Rough figures, taken from calculations and perturbed at random

At the approximate HSE06 level, the H interstitial next to substitutional Sr on the Hf site in HfO2 (Pca21) (remark: the host may rearrange around Sr_Hf–H_i(+2); the host may rearrange around Sr_Hf(+1)) shows a pairing energy ((Sr_Hf-H_i)•• from Sr_Hf• + H_i•, positive = bound) of 0.29 eV.
At the approximate HSE06 level, the O interstitial next to the F interstitial in 4H-SiC shows a pairing energy (Fermi energy at the valence band edge, positive = bound) of 1.21 eV.
According to approximate HSE06, substitutional Ti on the Hf site next to substitutional Ga on the Hf site in ordered Hf0.5Zr0.5O2 (Pc) (alloy in an ordered configuration) has a transition level ε(0/-1) measured from the VBM of 0.85 eV.